Predictions of a model fitted to DFT for real and hypothetical materials (not first-principles results).

We ran ML-DFT (r2SCAN) on the a-SiO2/a-HfO2 heterostructure with a ternary oxide interlayer of 75 cation% Ga and 25 cation% Tc (remark: a learned potential made the glass; this method failed a lab check; the HfO2 is largely crystalline) and found that its threshold voltage shift is 0.019 V.